ML estimates for materials that may not exist

ML-r2SCAN predicts that Hf2Pd3Sn2 (#147) has a longitudinal speed of sound of 4.22 km/s. ML-r2SCAN gives NaYZr2Pd2 (#29) a longitudinal speed of sound of 4.02 km/s. ML-r2SCAN gives Na4Pd2Au3 (P-3m1) a longitudinal speed of sound of 3.11 km/s. ML-r²SCAN+U gives Ca3Li2O6 (#69) a longitudinal speed of sound of 7.33 km/s. ML-r2SCAN predicts that La2NiPt3Si4 (#115) has a longitudinal speed of sound of 4.80 km/s. ML-r2SCAN gives BaFCl (#129) a longitudinal speed of sound of 4.08 km/s. ML-r2SCAN predicts that LaAlP (#81) has a longitudinal speed of sound of 5.22 km/s. ML-r²SCAN+rVV10 predicts that (N2H5)4(Si4O12) (#2) has a longitudinal speed of sound of 5.17 km/s. ML-r2SCAN gives La2TaCrC3 (#8) a longitudinal speed of sound of 5.11 km/s. ML-r2SCAN gives Tl2HfO3 (#198) a longitudinal speed of sound of 2.30 km/s. ML-r2SCAN predicts that CrInFe6 (#166) has a longitudinal speed of sound of 5.17 km/s. ML-r2SCAN predicts that MnNb6Cd2Si9 (#71) has a longitudinal speed of sound of 6.65 km/s. ML-r2SCAN gives Ca8Co13Cu10Bi2Au2 (Fmm2) a longitudinal speed of sound of 4.29 km/s. ML-r2SCAN predicts that BaPtSn2 (#63) has a longitudinal speed of sound of 3.39 km/s. ML-r2SCAN predicts that AgZn3AlS5 (#1) has a longitudinal speed of sound of 5.31 km/s. ML-r2SCAN gives CaCr3Bi8RuAu4 (R-3m) a longitudinal speed of sound of 2.99 km/s. ML-r²SCAN+rVV10 gives La4SnAs2Se (#10) a longitudinal speed of sound of 4.31 km/s. ML-r2SCAN gives TbVS4 (#141) a longitudinal speed of sound of 4.79 km/s. ML-r2SCAN gives CaPdAlAs2 (#119) a longitudinal speed of sound of 4.24 km/s. ML-r²SCAN+rVV10 gives Al4GeS4 (#216) a longitudinal speed of sound of 6.29 km/s. ML-r2SCAN gives AlIn2SiBTe2 (P31m) a longitudinal speed of sound of 3.78 km/s. ML-r2SCAN gives BFeTe (Pnma) a longitudinal speed of sound of 3.49 km/s. ML-r2SCAN predicts that Mn2CoB4 (#47) has a longitudinal speed of sound of 8.46 km/s. ML-r2SCAN gives Zr8In3Bi5C4 (#87) a longitudinal speed of sound of 3.89 km/s.